Rough figures, taken from calculations and perturbed at random.

Note on the interface of In0.5Al0.5As on In0.5Ga0.5As(001): CBM of In<sub>0.5</sub>Al<sub>0.5</sub>As relative to In<sub>0.5</sub>Ga<sub>0.5</sub>As with approximate DFT (r2SCAN) is 0.78 eV.
Going by approximate DFT (r2SCAN), the metastable (0/-1) thermodynamic transition level above the valence band edge for Al on Zr's site next to Al on Zr's site in monoclinic ZrO2 (P21/c) should be about 1.6 eV.
This section concerns a vacancy–F defect pair (V<sub>Hf</sub>–F<sub>O</sub>) in polar orthorhombic hafnia (Pca2<sub>1</sub>, no. 29) (remark: F_O–v_Hf(-5) may not be converged; F_O–v_Hf can rearrange into a lower defect), whose (-3/-5) thermodynamic transition level below the conduction band edge in approximate hybrid DFT (HSE06) is 0.49 eV.
Within the approximate hybrid DFT (HSE06) approximation, the metastable (-1/-2) thermodynamic transition level above the valence band edge for a K–Al defect pair (K<sub>i</sub>–Al<sub>Si</sub>) in α-quartz silicon dioxide (remark: the host may rearrange around Al_Si–K_i(-2); some electrons of Al_Si–K_i(-2) may be the host's own) takes the value about 5.97 eV.
Method: approximate r2SCAN+rVV10 with HSE06 band edges; property: VBM of SrCaGe relative to MgO; structure: Pnma SrCaGe(100) on Fm-3m MgO(100); value: about 5.2 eV.
Going by approximate hybrid DFT (HSE06), the binding energy E<sub>b</sub> (neutral pair from neutral constituents, isolated defects minus complex) for a S–S defect pair (S<sub>As</sub>–S<sub>As</sub>) in CuAu-type In<sub>0.5</sub>Ga<sub>0.5</sub>As (an ordered alloy) should be about 0.18 eV.
Note on a Ga–C defect pair (Ga<sub>Zr</sub>–C<sub>O</sub>) in m-zirconium dioxide (remark: the host may rearrange around C_O–Ga_Zr(+5); C_O–Ga_Zr(+5) may not be converged): metastable (+5/+4) thermodynamic transition level below the conduction band edge with approximate hybrid DFT (HSE06) is 1.23 eV.
The VBM of GeSe relative to In<sub>2</sub>Se<sub>3</sub>-tet obtained with approximate r2SCAN+rVV10 with HSE06 band edges for an In2Se3-tet/GeSe heterobilayer (remark: this method failed a lab check: barrier for holes) is 0.3 eV.
Approximate DFT (r2SCAN) puts the binding energy E<sub>b</sub> ((In<sub>Ga</sub>–O<sub>i</sub>)<sup>+1</sup> formed from In<sub>Ga</sub><sup>0</sup> + O<sub>i</sub><sup>+1</sup>, isolated defects minus complex) for an O–In defect pair (O<sub>i</sub>–In<sub>Ga</sub>) in β-gallium(III) oxide (C2/m, no. 12) at -0.15 eV.
For the VBM of Zn<sub>0.125</sub>Mg<sub>0.875</sub>S<sub>0.8125</sub>Te<sub>0.1875</sub> relative to CdS of the junction between Zn<sub>0.125</sub>Mg<sub>0.875</sub>S<sub>0.8125</sub>Te<sub>0.1875</sub> and CdS grown on GaAs(001), approximate HSE06 + SOC yields 0.13 eV.
The table lists the approximate DFT (r2SCAN) lowest site segregation energy ΔE<sub>seg</sub> for Hf in the Cu matrix (T = 600 K) as about -1.1 eV.
Within the approximate r2SCAN with HSE06 band edges approximation, the p-type Schottky barrier height for LaRh<sub>2</sub>/c-BN(110) (remark: this method failed its lab check) takes the value 3.88 eV.
In the case of B migration by the vacancy mechanism in SiC (F-43m, 3C, on C's site, paired with a vacancy of C, charge +1), the energy of the highest saddle point for an impurity jump from approximate DFT (r2SCAN) is about 3.9 eV.
Going by approximate DFT (r2SCAN), the E<sub>mig</sub> within the (-1 0 2) plane for Mg migration by the interstitial mechanism in HfO2 (P21/c, monoclinic, charge +2) should be about 2.78 eV.
The interface separation energy that approximate r2SCAN+rVV10 assigns to Fm-3m CaSe(100) on Cmc21 Sr2Nb2O7(010) is about 0.1 J m-2.
What does approximate r2SCAN+rVV10 with HSE06 band edges give for the VBM of Cu<sub>3</sub>TaSe<sub>4</sub> relative to La<sub>2</sub>Zr<sub>2</sub>O<sub>7</sub> of Cu<sub>3</sub>TaSe<sub>4</sub>(110) on top of La<sub>2</sub>Zr<sub>2</sub>O<sub>7</sub>(110)? about 2.32 eV.
For a Sb–N defect pair (Sb<sub>Ge</sub>–N<sub>Ge</sub>) in germanium-I, the binding energy E<sub>b</sub> ((N<sub>Ge</sub>–Sb<sub>Ge</sub>)<sup>0</sup> formed from N<sub>Ge</sub><sup>-1</sup> + Sb<sub>Ge</sub><sup>+1</sup>, isolated defects minus complex) at the approximate DFT (r2SCAN) level of theory is about 1.22 eV.
